| compound | space group | method | static permittivity |
|---|---|---|---|
| HfRb2S3 | Cmcm | ML-r2SCAN+rVV10 | 10.3 |
| GaGe4N2H4Cl3 | C2/c | ML-r2SCAN and r2SCAN+rVV10 | 8.5 |
| Bi2Ge3Se6 | R-3m | ML-r2SCAN and r2SCAN+rVV10 | 204 |
| Bi2WO6 | Aea2 | ML-DFT-HSE06 | 47.5 |
| BaGe(PO4)2 | P-3 | ML-DFT-HSE06 | 9.1 |
| Mg2AlSbO6 | R3 | ML-DFT-r2SCAN | 10.0 |
| MoSnLi2O6 | Pnn2 | ML-DFT-HSE06 | 23.5 |
| Cd2SnPbSb4 | P21/c | ML-r2SCANh | 26.0 |
| Po3SeO5 | P31m | ML-r2SCAN+rVV10 | 41.0 |
| MnP2O6 | C2/c | ML-r2SCAN+U and HSE06 | 6.25 |
| Al4SrO7 | Pnc2 | ML-DFT-r2SCAN | 10.6 |
| SrMn(SeO4)2 | R-3 | ML-r2SCAN+U and HSE06 | 12.6 |